Estimates, from a fitted model

# ML-estimated modulus of compression [GPa]; ML-estimated ΔH_f [eV/atom]; ML-estimated room-temperature thermal conductivity [W/(m K)]; ML-estimated Debye temperature [kelvins]
Ag0.85Li0.15 = 87 -0.08 250 223
As0.4P0.6Se = 14.7 -0.11 1.4 165
Fe0.94B0.08O0.92 = 162 -1.48 3.6 446
Lu4Er2Se9 = 60 -2.03 1.6 217
Gd2Co12As7 = 145 -0.48 2.2 358
PrLu3Ir2O10 = 171 -2.73 2.5 354
Nb4Ni3S = 202 -0.47 6.9 344
SiPt2Rh2 = 249 -0.53 27 303
DyPb6Fe6 (P6/mmm) = 86 0.04 6.1 237
Nb3N5 = 287 -0.96 12 614
P0.99Cl0.01 = 22.2 -0.03 16 301
Rb9B0.42S3.58 (Pm-3m) = 13.9 -0.96 0.76 137
EuB2Os = 156 -0.46 10 325
NbV2 = 185 -0.09 14 319
Sc3AlO6 = 193 -3.83 10 729
Er2Ge4CN6 = 120 -0.67 4.8 440
TmAs5 = 62 -0.50 2.0 268
Al7Sb3Mo2As8 = 72 -0.39 4.4 309
CeWO4 = 128 -3.00 3.1 376
Ag(FeP3)4 (Im-3) = 147 -0.38 11 630
TiZr2 = 92 -0.04 18 285
CaSm3Cr2P3O16 = 130 -3.13 2.2 508
BaBO2I (I4/mmm) = 32.4 -2.67 1.8 193
ordered CdSnAs1.5P0.5 = 59 -0.16 3.1 232
Ho6CoBi2 (P-62m) = 60 -0.61 1.8 193
Al0.56Ga0.44PO4 = 33.2 -2.77 3.3 447
BO2 = 15.8 -1.97 11 374
C6N = 94 0.15 76 818
MgGeAs2 = 63 -0.34 8 296
VRuGe = 195 -0.38 5.5 366
Rb2Ca(CO3)2 = 45.4 -2.23 1.6 338
AsCuTe2 = 44.7 -0.08 2.0 204